A fitted model's guesses for possibly hypothetical materials (not first-principles results)

[ML-r²SCAN+rVV10] TaFeSe3 in bilayer form (remark: this method failed a lab check): energy per unit area required to separate the layers = 0.314 J/m^2
[an ML model of a learned potential] silicon aluminum oxynitride glass (Si0.7Al0.3O1.084N0.51): dens. = 2.68 g cm⁻³
[ML-r²SCAN+rVV10] SrMo4N6 [Pmm2]: G-modulus = 96 GPa
[ML-r²SCAN] LaLuSc2O6 [Pmc21], (001) surface: surface energy γ = 1.38 J/m^2
[ML-r²SCAN+rVV10] delafossite-type PtCoO2 (01−12)–Ta (110) interface (remark: this method failed a lab check): reversible work per unit area to separate the interface into two free surfaces = 4.19 J/m^2
[ML-r²SCAN] Y2Co2Si2C [C2/m]: incompressibility = 128 GPa
[ML-r²SCAN] ZrNi3 contact on Si (110): energy per unit interface area = 0.11 J/m^2
[ML-HSE] KFeZnH6 [P312]: predicted band gap Eg = 2.53 eV
[ML-r²SCAN] Y6RuSn2 [P-62m]: Drude plasma frequency = 1.93 eV
[ML-HSE] TaS4 [C2/c], (10-1) surface plane, from the bulk band edges: ionization potential (IP) = 5.04 eV
[ML-r²SCAN] CsAlO2 (cesium aluminate) [R-3m], (11-20) surface plane: surface energy γ = 0.25 J/m^2
[ML-r²SCAN+rVV10 with HSE06 band edges] Cmcm InVO4(001) on P63/mmc WSe2(0001): valence band lineup (InVO4 measured from WSe2) = -1.81 eV
[ML-r²SCAN+rVV10] Pb (111)/1L-PbI2 junction: unrelaxed work of separation W_sep = 0.25 J/m^2
[ML-r²SCAN] amorphous Sn80Ca12Ga8 oxide (remark: a learned potential made the glass): zero-frequency dielectric constant = 14.2
[ML-HSE] BaLaAuTe2S [Cmcm], (011) surface, from the bulk band edges: ionization potential (IP) = 5.49 eV
[ML-r²SCAN+rVV10] monolayer ZrNCl on Pt(111): unrelaxed work of separation W_sep = 0.40 J/m^2
[an ML model of a learned potential] amorphous Si0.47Y0.29Al0.24O1.26N0.32: dens. = 3.51 g cm⁻³
[ML-r²SCAN+rVV10] AlAsTe3 [R-3], (0001) surface plane: ionization potential (IP) = 5.21 eV
[ML-r²SCAN] ScSnSbO6 [P312], evaluated at temperature T = 300 K: isotopically pure lattice thermal conductivity = 17.0 W m-1 K-1
[ML-r²SCAN+rVV10] amorphous SiO2-B2O3-BaO-TiO2 (17.6 mol% B2O3, 4.7 mol% BaO and 3.5 mol% TiO2, balance SiO2) (remark: a learned potential made the glass): energy of formation = -2.88 eV atom⁻¹
[ML-HSE] InGaTeSe2 [Cc]: predicted band gap Eg = 1.74 eV
[ML-r²SCAN+rVV10 with HSE06 band edges] film of MoO2 (10-1) [P2_1/c] on MnTiO3 (01-12) [R-3] (remark: this method failed a lab check): ΦBn = 1.49 eV
[ML-r²SCAN] CsRuIr3Ge4 [Pma2], (100) surface plane: WF = 1.66 eV
[ML-HSE06, on the structure from r²SCAN+rVV10] Na4ZnP2 [R-3m]: ε∞ (HSE06) = 4.88
[ML-r²SCAN] Ca4Zr4SnGe7O28 [P1]: incompressibility = 124 GPa
[ML-r²SCAN] Au (gold), Ba as a dilute alloying solute: solution enthalpy referenced to the pure solute element = -0.27 eV
[ML-DD-RSH-CAM] SrAsO2F2 [P2_1], missing F atom (remark: further charges may be stable): charge-state transition level (1+/0) referenced to the VBM = 4.74 eV
[ML-GGA-PBEsol] Ba2HgF6 [Cmce]: G-modulus = 18.8 GPa
[ML-r²SCANh] Ca3I5 [C2/m]: ΔHf = -1.85 eV atom⁻¹
[ML-r²SCAN+rVV10] Ta3Ti7C2F7 [Cm]: predicted band gap Eg = 0.00 eV
[ML-r²SCAN+U] Ba2CeN2 [R-3m], (10-14) surface plane: WF = 2.24 eV
[ML-r²SCAN] BaTeO3 (barium tellurite) [Cm]: ε_elec from r2SCAN = 3.55